ML estimates for possibly hypothetical materials (not simulated directly):

| crystal | space group | functional | result |
|---|---|---|---|
| ML BiOBr in contact with PtTe2 | - | ML-r²SCAN+rVV10 | unrelaxed work of separation 0.2 J/m² |
| H4C3 | P2/m | ML-DFT-HSE06 | estimated band gap 5.4 eV |